Neural-network predictions for real and hypothetical materials (not first-principles results).

CaMnNI (Pmmn) / ML-HSE / estimated E_gap 2.5 eV
crystalline WZrC2/HfO2 interface, with 7 O/nm² at the interface / ML-r²SCAN (remark: a learned potential made the glass; this method failed a lab check) / gate electrode EWF 4.0 eV
SrRh2Zn3(331) surface (Fm-3m) / ML-r²SCAN / γ_surf 1.1 J/m²
Fm-3m Ag(111) on Cmce FeSi2(110) / ML-r²SCAN+rVV10 with HSE06 band edges (remark: this method failed a lab check) / n-type Schottky barrier height 1.2 eV